Estimated by a model fitted to DFT

Calculations on P42/mnm MoO2(001) on Fm-3m KCl(100) with estimated r²SCAN+rVV10 (remark: this method failed a lab check: work of separation) yield a work of separation (WoS) of 0.5 J m-2. Calculations on V(110) on PtCoO2(01-12) with estimated r²SCAN+rVV10 yield a work of separation (WoS) of 4.6 J m-2. Calculations on the Rh(111)/MgTiO3(10−14) interface with estimated r²SCAN+rVV10 (remark: this method failed a lab check: a work of adhesion's change between two substrates) yield an interfacial cleavage energy of 1.2 J m-2. Calculations on the Ni(111)/Mg-terminated KMgF3(001) interface with estimated r²SCAN+rVV10 (remark: this method failed a lab check: a work of adhesion's change between two substrates) yield an interfacial cleavage energy of 0.6 J m-2. Calculations on Ni3S2(01-12) on Ge(110) with estimated r²SCAN+rVV10 (remark: this method failed a lab check: work of separation) yield a work of separation (WoS) of 2.4 J m-2. With estimated r²SCAN+rVV10, we obtain for Sc3InN(111) on Cu(110) a work of separation (WoS) of 3.1 J m-2. Calculations on LaLuO3(100) on RbF(100) with estimated r²SCAN+rVV10 yield a work of separation (WoS) of 0.7 J m-2. Calculations on the NiAl(110)/Ta2O5(111) interface with estimated r²SCAN+rVV10 (remark: this method failed a lab check: a work of adhesion's change between two substrates) yield an interfacial cleavage energy of 1 J m-2. With estimated r²SCAN+rVV10, we obtain for IrSi(011) on ZrRu(100) a work of separation (WoS) of 4.2 J m-2. With estimated r²SCAN+rVV10, we obtain for Fm-3m LaMg3(100) on C2/m Ta2Te3(20-1) a work of separation (WoS) of 1.3 J m-2. Calculations on Bi2Se3(0001) on RbLaS2(0001) with estimated r²SCAN+rVV10 yield a work of separation (WoS) of 0.2 J m-2. Calculations on Ho(0001) on Ti3Al(0001) with estimated r²SCAN+rVV10 yield a work of separation (WoS) of 2.9 J m-2. With estimated r²SCAN+rVV10, we obtain for P63/mmc Os(10-11) on Pna21 CdP2(100) (remark: this method failed a lab check: work of separation) a work of separation (WoS) of 2.7 J m-2. With estimated r²SCAN+rVV10, we obtain for ScAs(100) on AlGaAs2(100) [zincblende (110)] (remark: this method failed a lab check: work of separation) a work of separation (WoS) of 1.1 J m-2. Calculations on ErMg(110) on NiSi(001) with estimated r²SCAN+rVV10 yield a work of separation (WoS) of 3.2 J m-2. With estimated r²SCAN+rVV10, we obtain for R-3c Al2O3(0001) on P4/nmm LaCuOSe(101) a work of separation (WoS) of 1.8 J m-2. Calculations on NdHg(100) on Er2O2Se(0001) with estimated r²SCAN+rVV10 (remark: this method failed a lab check: work of separation) yield a work of separation (WoS) of 1.9 J m-2. Calculations on P43212 ZnP2(001) on Pm-3m CsHgF3(100) with estimated r²SCAN+rVV10 yield a work of separation (WoS) of 1.2 J m-2. With estimated r²SCAN+rVV10, we obtain for SrMg2Sb2(0001) on SrCaSi(001) a work of separation (WoS) of 1.3 J m-2. Calculations on P-6m2 NbN(10-11) on P-43m Cu3NbSe4(110) with estimated r²SCAN+rVV10 (remark: this method failed a lab check: work of separation) yield a work of separation (WoS) of 1.7 J m-2. With estimated r²SCAN+rVV10, we obtain for TmIn3(110) on ScPt3(110) a work of separation (WoS) of 3.7 J m-2. Calculations on Ti(10-11) on KErS2(0001) with estimated r²SCAN+rVV10 (remark: this method failed a lab check: work of separation) yield a work of separation (WoS) of 0.4 J m-2. Calculations on P4/mbm Hf3Si2(111) on Fm-3m PtSn2(111) with estimated r²SCAN+rVV10 yield a work of separation (WoS) of 2.4 J m-2. With estimated r²SCAN+rVV10, we obtain for SrO(100) on LaNbO4(010) a work of separation (WoS) of 0.7 J m-2. With estimated r²SCAN+rVV10, we obtain for P6/mmm FeSn(0001) on P63/mmc Na3Sb(10-10) (remark: this method failed a lab check: work of separation) a work of separation (WoS) of 0.7 J m-2. With estimated r²SCAN+rVV10, we obtain for Cu2SnTe3(010) on TiAl(110) a work of separation (WoS) of 1.7 J m-2. Calculations on TiC(100) on Pt2Ge(10-11) with estimated r²SCAN+rVV10 yield a work of separation (WoS) of 2.8 J m-2. Calculations on P42/mnm CrO2(101) on R-3m RbLuSe2(10-11) with estimated r²SCAN+rVV10 (remark: this method failed a lab check: work of separation) yield a work of separation (WoS) of 0.6 J m-2. With estimated r²SCAN+rVV10, we obtain for Ta2N(11-2-1) on TiIr3(111) a work of separation (WoS) of 5 J m-2. With estimated r²SCAN+rVV10, we obtain for ErMg(111) on BeO(10-10) (remark: this method failed a lab check: work of separation) a work of separation (WoS) of 1.6 J m-2. Calculations on Ta3B2(110) on Gd2BiO2(103) with estimated r²SCAN+rVV10 yield a work of separation (WoS) of 2.7 J m-2. Calculations on LiBr(110) on NdAlO3(10-14) with estimated r²SCAN+rVV10 yield a work of separation (WoS) of 0.9 J m-2.